At the ML-r2SCAN+rVV10 with HSE06 band edges level, cobalt (0001) in contact with zinc fluoride (110) shows an n-type barrier height of 1.70 eV. At the ML-r2SCAN+rVV10 with HSE06 band edges level, thallium (0001) in contact with TiO2-terminated strontium titanate (001) shows an n-type barrier height of 0.17 eV. According to ML-r2SCAN+rVV10 with HSE06 band edges, ruthenium aluminide (110) in contact with hafnium silicate (101) has an n-type barrier height of 3.52 eV. At the ML-r2SCAN+rVV10 with HSE06 band edges level, cadmium (0001) in contact with lanthanum aluminate (101̄0) shows an n-type barrier height of 1.48 eV. At the ML-r2SCAN+rVV10 with HSE06 band edges level, nickel (111) in contact with tantalum(V) nitride (110) shows an n-type barrier height of 0.51 eV. According to ML-r2SCAN+rVV10 with HSE06 band edges, nickel (001) in contact with potassium magnesium fluoride (110) has an n-type barrier height of 3.37 eV. According to ML-r2SCAN+rVV10 with HSE06 band edges, palladium (111) in contact with 4H-type silicon carbide (101̄0) has an n-type barrier height of 1.90 eV. At the ML-r2SCAN+rVV10 with HSE06 band edges level, RuAl(110) on Y2SiO5(001) (X2 oxyorthosilicate structure) shows an n-type barrier height of 3.19 eV. At the ML-r2SCAN+rVV10 with HSE06 band edges level, nickel monoaluminide (110) in contact with sodium chloride (110) shows an n-type barrier height of 3.05 eV. At the ML-r2SCAN+rVV10 with HSE06 band edges level, bismuth (0001) in contact with lithium chloride (110) shows an n-type barrier height of 4.08 eV. At the ML-r2SCAN+rVV10 with HSE06 band edges level, Na(110) on CeO2(111) (fluorite structure) shows an n-type barrier height of 0.66 eV. According to ML-r2SCAN+rVV10 with HSE06 band edges, osmium (0001) in contact with indium tantalate (010) has an n-type barrier height of 1.75 eV.